AgNiSbS3 [P212121], N on S's site / ML-r2SCAN with HSE06 band edges (remark: further charges may be stable) / acceptor level (0/−1) above E_v: 0.3 eV
monoclinic PSi [C2/m, #12], phosphorus vacancy (V_P) / ML-DD-RSH-CAM (remark: further charges may be stable) / acceptor level (0/−1) above E_v: 0.7 eV
rhombohedral GaSe [R3m, #160], selenium-site chlorine (Cl_Se) / ML-r2SCAN+rVV10 with HSE06 band edges (remark: further charges may be stable) / acceptor level (0/−1) above E_v: 1.2 eV
triclinic ordered GeSe0.875S0.125 [P-1, #2], germanium-site arsenic (As_Ge) / ML-HSE06 hybrid DFT (remark: further charges may be stable) / acceptor level (0/−1) above E_v: 1.0 eV
triclinic ClO3Re [P-1, #2], interstitial oxygen (O_i) / ML-HSE06 hybrid DFT (remark: further charges may be stable) / acceptor level (0/−1) above E_v: 3.1 eV
tetragonal BaLa2O5Pd [P4/mbm, #127], lanthanum-site zirconium (Zr_La) / ML-r2SCAN with HSE06 band edges (remark: further charges may be stable) / acceptor level (0/−1) above E_v: 3.1 eV
BaGe4O9 [C2], Ge vacancy / ML-HSE06 hybrid DFT (remark: further charges may be stable) / acceptor level (0/−1) above E_v: 2.7 eV
trigonal Mo2O3Se [P3m1, #156], selenium vacancy (V_Se) / ML-r2SCAN+rVV10 with HSE06 band edges (remark: further charges may be stable) / acceptor level (0/−1) above E_v: 1.1 eV
monoclinic AlMg2N4Ta [Pc, #7], tantalum on the magnesium site (Ta_Mg) / ML-r2SCAN with HSE06 band edges (remark: further charges may be stable) / acceptor level (0/−1) above E_v: 4.2 eV
InGaP2 [I-42d], Mg on In's site / ML-HSE06 hybrid DFT (remark: further charges may be stable) / acceptor level (0/−1) above E_v: 0.0 eV
tetragonal Bi2O12Sm2Ti3 [I4/mmm, #139], oxygen-site nitrogen (N_O) / ML-r2SCAN with HSE06 band edges (remark: further charges may be stable; 4f levels left out) / acceptor level (0/−1) above E_v: 1.1 eV
Zr2(CN2)N2 [P-3m1], Al on Zr's site / ML-r2SCAN with HSE06 band edges (remark: further charges may be stable) / acceptor level (0/−1) above E_v: 0.4 eV